formula; space group; system; functional; remark; result
AlGe; Pnma; -; ML-r²SCAN; -; estimated band gap 0.0 eV
La2YMgSiN5; Cmmm; -; ML-r2SCAN+rVV10; -; bulk modulus 150 GPa
Y2ScZrSb4; P2/m; -; ML-r2SCAN+rVV10; -; plasma frequency 3.6 eV
ordered ZnSi0.5Sn0.5Ag2Se2S2; P2_1/c; point defect H_i; ML-HSE06; further charges may be stable; transition level above valence band (+1/0) 1.3 eV